According to ML-r²SCAN+rVV10 with HSE06 band edges, a Re (0001) coating on LiYF₄ (101) has an electron barrier of 4.19 eV.

At the ML-r²SCAN+rVV10 with HSE06 band edges level, the Co₂Si (101) (Pnma)/La₂TiO₅ (100) (Pnma) contact (remark: this method failed a lab check) shows an electron barrier of 1.52 eV.

According to ML-r²SCAN on a learned potential's paths, N interstitial migration in Ti₃Zn₃N [Fd3̄m] (path: the easiest) has a migration barrier of 1.65 eV.

At the ML-r2SCAN level, Fe in dilute solid solution in bcc Cr shows a heat of solution from its element of 0.59 eV.

According to ML-r²SCAN+rVV10, a Zr (0001) coating on Si₂N₂O (110) (remark: this method failed a lab check) has a work of separation of 2.85 J/m².

According to ML-r2SCAN, amorphous SiO2/HfO2 with an oxide layer of 50% La and 50% Ti (remark: a learned potential made the glass; this method failed a lab check; the HfO2 is largely crystalline) has a threshold shift of -0.355 V.

According to ML-HSE06 + SOC, In0.875Ga0.125As/In0.5Al0.5As0.5625Sb0.4375 on GaSb(001) (remark: this method failed a lab check) has a hole barrier from the first layer into the second of -0.06 eV.

At the ML-r2SCAN level, TlInO₂ [Ima2] shows an electronic permittivity of 5.84.

At the ML-r2SCAN level, W in dilute solid solution in Sc [P6₃/mmc] shows a heat of solution from its element of 1.30 eV.

At the ML-r²SCAN+rVV10 level, LaN (100) (Fm3̄m) grown on AgCoO₂ (101̄0) (P6₃/mmc) (remark: this method failed a lab check) shows a work of separation of 1.12 J/m².

According to ML-r2SCAN, amorphous Pb₀.₃₇In₀.₃₅Se₀.₂₈ (remark: a learned potential made the glass) has a static dielectric constant of 30.1.

At the ML-r2SCAN level, NiSb₂ [Immm] shows a resistivity at 300 K of 16.2 μΩ cm.

At the ML model of the study of adsorption in HSE06+D4 (starting from r²SCAN+rVV10's structures) level, the (101̄2) face of Y₁₀S₁₉ [P6₃/mmc] shows an adsorption energy of S by HSE06+D4 of -0.74 eV.

According to ML-r2SCAN, SrPd₄In₂ [I4/mcm] has an energy of formation of -0.62 eV per atom.

According to ML-r2SCAN, Ti₃Mn₂Pd [P4/mmm] has an estimated band gap of 0.00 eV.

According to ML-r2SCAN, MoN on an AlN (0001̄) substrate has an interface energy of -2.11 J/m².

According to ML-r2SCAN, CsZr₂As₃ [P3̄m1] has a shear modulus of 34.4 GPa.

According to ML-r²SCAN+rVV10 with HSE06 band edges, La₂TiO₅ (001) (Pnma) with a KH (110) (Fm3̄m) overlayer, lattice match 2 has a valence offset (film less substrate) of 1.16 eV.

According to ML-r2SCAN, HfAl₃ on an AlN (101̄0) substrate has an interface energy of 2.10 J/m².

According to ML-r²SCAN+rVV10, a neutral Se-site vacancy in ordered Mg₀.₁Zn₀.₃Cd₀.₄₅Hg₀.₁₅Se [P4̄] (Se-rich) has a defect formation energy of 2.04 eV.

According to ML-r2SCAN, Li₃TiTeMoS₄ [P2₁/c] has a bulk modulus of 49.6 GPa.

At the ML-r²SCAN with HSE06's shift level, amorphous Se₀.₈₂Te₀.₁Si₀.₀₈ (remark: a learned potential made the glass; this method failed a lab check) shows an estimated Tauc gap of 1.27 eV.

At the ML-r²SCAN+rVV10 level, the PtTe–monolayer MoSi₂N₄ interface shows a unrelaxed work of separation of 0.30 J/m².

At the ML-r²SCAN with HSE06's shift level, amorphous Ti₀.₆₃B₀.₂Si₀.₀₉Al₀.₀₈O₁.₈₆ (remark: a learned potential made the glass; this method failed a lab check) shows an estimated Tauc gap of 4.15 eV.

According to ML-r2SCAN, the (100) face of Mg₁₆CSe₁₅ [Fmm2] has a surface energy of 0.53 J/m².

According to ML-r²SCAN+rVV10, Ra(LiH₃)₂(CH₄)₂ [Pnc2] has a mean electron mass of 0.93 electron masses.

According to ML-r2SCAN, K₃ScNb₂O₈ [P3̄m1] has a shear modulus of 29.5 GPa.

At the ML-r²SCAN+rVV10 with HSE06 band edges level, an Al (111) coating on InTaO₄ (010) shows an electron barrier of 1.09 eV.

According to an ML model of the study of adsorption in HSE06 (starting from r²SCAN's structures), the (001) face of HfIr₅Ga₂ [I4/mmm] has an adsorption energy of HCOO by HSE06 of -1.38 eV.

At the ML-r2SCAN level, the crystalline TaYN₂–HfO₂ interface (remark: a learned potential made the glass) shows a unrelaxed work of separation of 2.09 J/m².

At the ML-r2SCAN level, the (001) face of La₂Ir₃CuAl₄ [P4̄m2] shows an adsorption energy of OOH by r2SCAN of 1.68 eV.

According to ML-r2SCAN, the Ru₃Ta–SiO₂ interface (remark: a learned potential made the glass; this method failed a lab check) has an effective work function of 4.23 eV.